crystal & space group & functional & remark & result \\
\hline
TlCl(110) with a Li$_{3}$Sb(100) overlayer & - & ML-r2SCAN+rVV10 with HSE06 band edges & - & barrier height for holes going from Li$_{3}$Sb to TlCl 2.68 eV \\
La$_{3}$CoSe$_{2}$O$_{12}$ & P$\bar{1}$, triclinic & ML-HSE06, on the structure from r2SCAN+U & - & electronic dielectric constant 3.83 \\
interface of K$_{x}$Na$_{1-x}$NbO$_{3}$ (x = 0.5) with LaGa$_{x}$In$_{1-x}$O$_{3}$ (x = 0.5), strained to KNbO$_{3}$ (001) & - & an ML model of a dielectric-dependent hybrid + spin-orbit coupling & this method failed a lab check & barrier height for holes going from K$_{0.5}$Na$_{0.5}$NbO$_{3}$ to LaGa$_{0.5}$In$_{0.5}$O$_{3}$ 0.14 eV \\
a-P-Cu-W (9 at.% Cu and 8 at.% W, balance P, density 3.199 g/cm³) & - & ML-r2SCAN+rVV10 & a learned potential made the glass & Young modulus 182 GPa \\